Learned estimates of DFT results for materials that may not exist

Calculations on C25H20Br2O8 (space group P1) with ML-r2SCAN+rVV10 yield an electron band mass of 10.9 m₀.

With ML-r2SCAN+rVV10, we obtain for S9 Sr1 Th3 Ti1 (space group Cm) an electron band mass of 4.8 m₀.

Calculations on Al2 As6 Ga1 Li9 (space group Cc) with ML-r²SCAN yield an electron band mass of 0.45 m₀.

With ML-r2SCAN+U, we obtain for Br6 Cs1 Na2 U1 (space group R3) an electron band mass of 8.1 m₀.